Estimates, from a fitted model

Columns: ML-estimated band-gap energy [eV]; ML-estimated Young's modulus [GPa]
La1 P1 Pb1 S4 is 2.36 51
O4 Pr1 Si1 is 4.86 168
Ca1 Cd1 Cu1 O9 Si3 is 3.41 124
Na2 Se6 Sn2 Zn1 is 2.14 26.4
NaRb3Bi3SbSe8 is 0.84 38.5
As1 Cu1 Hg1 Se3 is 1.02 44.4
Ga1 Ho1 O3 is 5.09 231
Tl2AgS3I is 1.68 26.8
Cu2 K2 S4 Si1 is 3.02 46.6
Li0.8Na0.2Cl is 8.75 45.5
CsTe2S6 is 1.96 21.4
Cs2.07Zn1.06Ge0.86Si0.08Sn0.02Se4 is 2.34 22.7
B3 Li1 Se6 Sr1 is 2.73 29.0
Eu1 In2 S5 Zn1 is 2.26 60
Cu1.91Ag0.09ZnSnS4 is 1.49 77
Ba0.95Sr0.05HfN2 is 2.14 118
Ba1 Dy3 In1 S7 is 2.43 83
KY0.06B0.94O2 is 5.76 45.8
SrCe0.9Y0.1O2.975 is 3.79 145
GaBiIrO5 is 0.67 141
Er2 O7 Se2 is 4.81 102
Hf1 Rb2 Se6 Y2 is 1.86 48.2
K2 Se2 Si1 Te1 is 2.24 22.5
InP0.99As0.01S4 is 3.27 33.2
Br4 Cu1 Ga1 is 3.47 23.7
LiCdF3 is 6.75 75
AgGa0.97Al0.03S2 is 2.70 57
Al0.41Ga0.59As is 1.95 108
Li4.93Fe0.07TeO6 is 3.34 131
Cu0.315Ag0.105Bi2Se3 is 0.64 42.5
K0.96Tl0.04SbSe2 is 1.45 24.8
Pt0.98Ir0.02O2 is 1.34 222